Ca2SmCu2TaO8 [No. 123]; ML-r²SCAN; hole mass 0.55 m_e
Cr<sub>5</sub>Ga [Cmmm]; ML-r²SCAN; plasma frequency 1.86 eV
In<sub>0.25</sub>Al<sub>0.5625</sub>Ga<sub>0.1875</sub>As/In<sub>0.1875</sub>Ga<sub>0.8125</sub>As<sub>0.25</sub>P<sub>0.75</sub> heterojunction, strained to In<sub>0.125</sub>Al<sub>0.875</sub>As (001); ML-HSE06 + SOC (remark: this method failed a lab check); electron barrier from the first layer into the second -0.10 eV
Ru(10-11)/ML InSe; ML-r²SCAN+rVV10; unrelaxed work of separation 3.56 J/m²
ZrAuZn3 [P21/m], (210) surface; ML-r²SCAN; surface energy 1.33 J/m²
P6/mmm YCu5(10-10) on I222 Ag2BaSnS4(001); ML-r²SCAN+rVV10 with HSE06 band edges (remark: this method failed a lab check); electron barrier 0.61 eV
film of Na<sub>2</sub>PtO<sub>2</sub>(010) (Immm) on MgAl<sub>2</sub>O<sub>4</sub>(100) (Fd-3m); ML-r²SCAN+rVV10 (remark: this method failed a lab check); work of separation 1.76 J/m²
glassy 57BaO-18.2Na<sub>2</sub>O-21.8GeO<sub>2</sub>-3B<sub>2</sub>O<sub>3</sub> (mol%); ML-r²SCAN+rVV10 (remark: a learned potential made the glass); density 4.78 g/cm³